Properties predicted by machine learning for known or invented materials (not simulated directly):

compound, symmetry, case, method, result
Gd3MgSc3V2O13, "R3, #146", at T = 300 K, ML-DFT (r2SCAN), κ_lat without phonon-isotope scattering 4.1 W/m-K
GeVCl5, C2/c, -, ML-hybrid DFT (HSE06), clamped-ion dielectric permittivity ε(∞) 3.92